amorphous Si43S48Se9; ML-r²SCAN+D3 (remark: a learned potential made the glass); formation energy: -0.5 eV/atom
melt-quenched amorphous La0.58Si0.25Ta0.17OxNy (N/(N+O) = 0.39); ML-DFT-r2SCAN (remark: a learned potential made the glass); formation energy: -2.6 eV/atom
melt-quenched amorphous Ge19S63Sb4Se8Si6; ML-r²SCAN+D3 (remark: a learned potential made the glass); formation energy: -0.3 eV/atom
melt-quenched amorphous As21Sb23Se56; ML-r²SCAN+D3 (remark: a learned potential made the glass); formation energy: -0.1 eV/atom
melt-quenched amorphous Si0.1Te0.7Se0.2; ML-r²SCAN+D3 (remark: a learned potential made the glass); formation energy: 0.0 eV/atom
melt-quenched amorphous Al0.75Si0.2La0.05O1.6; ML-DFT-r2SCAN (remark: a learned potential made the glass); formation energy: -3.1 eV/atom
melt-quenched amorphous As20S56Sb9Se15; ML-r²SCAN+D3 (remark: a learned potential made the glass); formation energy: 0.0 eV/atom
melt-quenched amorphous Al39Se22Te39; ML-r²SCAN+D3 (remark: a learned potential made the glass); formation energy: -0.5 eV/atom
melt-quenched amorphous Ge34Se39Si17Te10; ML-r²SCAN+D3 (remark: a learned potential made the glass); formation energy: -0.1 eV/atom
melt-quenched amorphous Si0.88Ti0.12OxNy (N/(N+O) = 0.28); ML-DFT-r2SCAN (remark: a learned potential made the glass); formation energy: -2.3 eV/atom
melt-quenched amorphous Se53Te47; ML-r²SCAN+D3 (remark: a learned potential made the glass); formation energy: 0.1 eV/atom
melt-quenched amorphous As34Rb18S48; ML-r²SCAN+D3 (remark: a learned potential made the glass); formation energy: -0.5 eV/atom
amorphous Ge96Al4 oxide; ML-DFT-r2SCAN (remark: a learned potential made the glass); formation energy: -2.1 eV/atom
melt-quenched amorphous Ge7Sb14Se52Te27; ML-r²SCAN+D3 (remark: a learned potential made the glass); formation energy: 0.0 eV/atom
amorphous Al78Y22 oxynitride with 23% N; ML-DFT-r2SCAN (remark: a learned potential made the glass); formation energy: -2.8 eV/atom
amorphous Ga23Si12S52Sb13; ML-r²SCAN+D3 (remark: a learned potential made the glass); formation energy: -0.5 eV/atom